Machine-learning estimates, not calculations

{"formula": "Sc(0001) on Al-ended Ti2AlC(0001) (211 MAX structure)", "xc": "ML-r²SCAN+rVV10", "remark": "this method has passed no lab check, and failed one on pairs that react", "W_sep [J m-2]": 2.97}
{"formula": "Co(0001)/C40-structured TaSi₂(101̄1)", "xc": "ML-r²SCAN+rVV10", "remark": "this method has passed no lab check, and failed one on pairs that react", "W_sep [J m-2]": 3.91}
{"formula": "V₂GaC(0001)/PtSi(011)", "xc": "ML-r²SCAN+rVV10", "W_sep [J m-2]": 3.87}
{"formula": "Ra(100)/AgYTe₂(001)", "xc": "ML-r²SCAN+rVV10", "remark": "this method failed a lab check: work of separation", "W_sep [J m-2]": 0.79}
{"formula": "Nd₂O₃(0001)/Ba₅Nb₄O₁₅(0001)", "xc": "ML-r²SCAN+rVV10", "W_sep [J m-2]": 0.84}
{"formula": "CuAu(101)/zircon-structured YVO₄(110)", "xc": "ML-r²SCAN+rVV10", "remark": "this method failed a lab check: a work of adhesion's change between two substrates", "W_sep [J m-2]": 0.61}
{"formula": "VB(010)/Ir₄Si₅(001)", "xc": "ML-r²SCAN+rVV10", "W_sep [J m-2]": 4.83}
{"formula": "R-3m Ba3V2O8(01-12) on Pm-3m TlBr(110)", "xc": "ML-r²SCAN+rVV10", "W_sep [J m-2]": 0.75}
{"formula": "Er(0001)/LuIr₂(100)", "xc": "ML-r²SCAN+rVV10", "W_sep [J m-2]": 4}
{"formula": "CoAl(100)/BaO₂(001)", "xc": "ML-r²SCAN+rVV10", "remark": "this method failed a lab check: work of separation", "W_sep [J m-2]": 4.07}
{"formula": "CoPt(001)/ScB₁₂(111)", "xc": "ML-r²SCAN+rVV10", "W_sep [J m-2]": 5.91}
{"formula": "LiB₃O₅(100)/MnO₂(100)", "xc": "ML-r²SCAN+rVV10", "W_sep [J m-2]": 1.34}
{"formula": "Co₂B(211)/trigonal SiO₂(101̄0)", "xc": "ML-r²SCAN+rVV10", "remark": "this method failed a lab check: work of separation", "W_sep [J m-2]": 2.46}
{"formula": "Ba₂ZnSb₂(110)/Li₃N(101̄0)", "xc": "ML-r²SCAN+rVV10", "W_sep [J m-2]": 0.67}
{"formula": "B₁₃C₂(011̄2)/PtSn(101̄0)", "xc": "ML-r²SCAN+rVV10", "W_sep [J m-2]": 2.62}
{"formula": "HoRh(111)/TlInTe₂(100)", "xc": "ML-r²SCAN+rVV10", "remark": "this method failed a lab check: work of separation", "W_sep [J m-2]": 1.9}
{"formula": "Bi₂Ru₂O₇(110)/TmTl(110)", "xc": "ML-r²SCAN+rVV10", "W_sep [J m-2]": 3.73}
{"formula": "PrPt₂(111)/YScO₃(110)", "xc": "ML-r²SCAN+rVV10", "remark": "this method failed a lab check: work of separation", "W_sep [J m-2]": 2.16}
{"formula": "Sn(100)/Ru(101̄1)", "xc": "ML-r²SCAN+rVV10", "W_sep [J m-2]": 3.38}
{"formula": "Ni(100)/Ti₂GaN(0001)", "xc": "ML-r²SCAN+rVV10", "W_sep [J m-2]": 5.61}
{"formula": "PrPt₂(100)/Al(110)", "xc": "ML-r²SCAN+rVV10", "W_sep [J m-2]": 3.41}
{"formula": "Ta₂N(101̄0)/Nb₃Te₄(101̄0)", "xc": "ML-r²SCAN+rVV10", "W_sep [J m-2]": 2.83}
{"formula": "TaIr₃(110)/Pd₃Sn(111)", "xc": "ML-r²SCAN+rVV10", "W_sep [J m-2]": 3.7}
{"formula": "Fm-3m ThN(100) on I-4 Cu2ZnGeTe4(001)", "xc": "ML-r²SCAN+rVV10", "remark": "this method failed a lab check: work of separation", "W_sep [J m-2]": 1.91}